Learned estimates of DFT results for real and hypothetical materials (not calculations).

Within ML-r2SCAN, Mg$_{6}$In$_{2}$CSe in #141 is found to have a bulk elastic modulus of 58 GPa.
cupric molybdate (CuMoO$_{4}$) in #63 was studied in ML-HSE06, where its clamped-ion dielectric permittivity ε(∞) equals 4.0.
the junction between SrZr$_{0.5}$Ti$_{0.5}$O$_{3}$ and KTa$_{0.75}$Nb$_{0.25}$O$_{3}$ on SrTiO$_{3}$(001) was studied in an ML model of a dielectric-dependent hybrid+SOC (remark: this method failed a lab check), where its VBO (SrZr$_{0.5}$Ti$_{0.5}$O$_{3}$ relative to KTa$_{0.75}$Nb$_{0.25}$O$_{3}$) equals 0.0 eV.
N on O's site in ZnO in P63mc was studied in ML-r2SCAN with HSE06 band edges (remark: further charges may be stable), where its transition level ε(-/0) measured from the VBM equals 1.5 eV.
Within ML-r2SCAN, a-Se-Ga-Ge (28 at.% Ga and 9 at.% Ge, balance Se) (remark: a learned potential made the glass) is found to have a static relative permittivity ε$_{r}$ of 11.
HgMg$_{2}$AsI$_{3}$ in #25 was studied in ML-r2SCAN+rVV10, where its formation energy per atom equals -0.8 eV/atom.
Within ML-r2SCAN, Tl$_{2}$Li$_{2}$HfTe$_{4}$ in #21 is found to have an optical dielectric constant calculated with r2SCAN of 7.3.
The (001) surface of ZrNa in P4/mmm was studied in ML-r2SCAN+rVV10, where its work function Φ equals 2.7 eV.